Values estimated by a neural network for possibly hypothetical materials:

compound & functional & remark & separation work [J m⁻²] \\
\hline
R-3c Al2O3(01-12) on P-3m1 La2O2S(0001) & ML-r2SCAN+rVV10 & this method failed a lab check & 1.5 \\
Sn(100)/cubic GeTe(111) junction & ML-r2SCAN+rVV10 & this method failed a lab check & 0.6 \\
MgSe2(100)/MgS(100) junction & ML-r2SCAN+rVV10 & this method failed a lab check & 0.4 \\
MgCl2(0001)/As2Te3(100) junction & ML-r2SCAN+rVV10 & this method failed a lab check & 0.2 \\